Values estimated by a neural network for possibly hypothetical materials (not first-principles results).

We ran ML-DFT (r2SCAN) on Ca₃InSi₁₁As₇ (Pm, no. 6) and found that its static permittivity is 17.3.